Estimates from a network trained on simulations for materials that may not exist (not first-principles results).

We ran ML-r²SCAN with HSE06 band edges on TaCr2 on Ga2AsSb(110) (remark: this method failed a lab check) and found that its electron barrier is 0.10 eV.
When an YRh₅/zinc oxide (0001̄) Schottky junction is calculated with ML-r²SCAN with HSE06 band edges (remark: this method failed a lab check), the electron barrier is -0.12 eV.
When a ZrOs/zinc sulfide (001) Schottky junction is calculated with ML-r²SCAN with HSE06 band edges (remark: this method failed a lab check), the electron barrier is 0.88 eV.
We ran ML-r²SCAN with HSE06 band edges on a TaRh₃/O-terminated diamond(110) Schottky junction (remark: this method failed a lab check) and found that its electron barrier is 3.38 eV.
We ran ML-r²SCAN with HSE06 band edges on a ScNi₂/silicon(110) Schottky junction, with H segregated at the interface (remark: this method failed a lab check) and found that its electron barrier is 0.40 eV.
When an yttrium monosulfide/aluminum antimonide (001) Schottky junction is calculated with ML-r²SCAN with HSE06 band edges (remark: this method failed a lab check), the electron barrier is 1.21 eV.
We ran ML-r²SCAN with HSE06 band edges on a ScPd/6H-SiC(0001) Schottky junction (remark: this method failed a lab check) and found that its electron barrier is 1.12 eV.
When a ZrNi₂Ga/H-terminated diamond(110) Schottky junction is calculated with ML-r²SCAN with HSE06 band edges (remark: this method failed a lab check), the electron barrier is 4.85 eV.
When ErGa3 on In2AsP(001) is calculated with ML-r²SCAN with HSE06 band edges (remark: this method failed a lab check; 4f levels left out), the electron barrier is -0.26 eV.
When a NbPtSi/α-Ga₂O₃(112̄0) Schottky junction is calculated with ML-r²SCAN with HSE06 band edges (remark: this method failed a lab check), the electron barrier is 0.54 eV.
We ran ML-r²SCAN with HSE06 band edges on an erbium dihydride/gallium antimonide (110) Schottky junction (remark: this method failed a lab check; 4f levels left out) and found that its electron barrier is 0.25 eV.
We ran ML-r²SCAN with HSE06 band edges on NbIr on Si(111), with segregated S (remark: this method failed a lab check) and found that its electron barrier is 0.48 eV.
When a TiRe/gallium nitride (0001) Schottky junction is calculated with ML-r²SCAN with HSE06 band edges (remark: this method failed a lab check), the electron barrier is 0.30 eV.
We ran ML-r²SCAN with HSE06 band edges on Zn on F-terminated diamond(001) (remark: this method failed a lab check) and found that its electron barrier is 1.28 eV.
We ran ML-r²SCAN with HSE06 band edges on Sc5Sn3 on InP(001) (remark: this method failed a lab check) and found that its electron barrier is 0.20 eV.
We ran ML-r²SCAN with HSE06 band edges on a rhenium diboride/diamond(110) Schottky junction (remark: this method failed a lab check) and found that its electron barrier is 4.26 eV.